# Machine-learning estimates for possibly hypothetical materials

* cooperite (platinum monosulfide), N at the S position (NS): ML-r2SCAN with HSE06 band edges (remark: further charges may be stable) ε(-1/0) − E_v 0.42 eV
* HfZrSi (space group P4/nmm), (001) surface: ML-RPBE RPBE adsorption energy of S -2.61 eV
* a-Ge–Sb–Se (10 at.% Ge, 12 at.% Sb and 78 at.% Se): ML-DFT-HSE06 (remark: a learned potential made the glass) predicted bandgap energy with band tails omitted 1.94 eV
* H in Ir at 600 K: ML-DFT-r2SCAN grain boundary segregation free energy -0.57 eV
* amorphous P16S46Se38: ML-DFT-HSE06 (remark: a learned potential made the glass) predicted bandgap energy with band tails omitted 2.62 eV
* potassium arsenite (space group Pm-3m, no. 221): ML-DFT-r2SCAN high-frequency relative permittivity 2.71
* MoCrF7 (space group P2_1/c, no. 14), absolute temperature 300 K: ML-r2SCAN+U κ_L (isotopically pure) 3.4 W/m·K
* Ba3RhO6 (space group R-3): ML-DFT-r2SCAN effective mass (holes) 6.6 m_e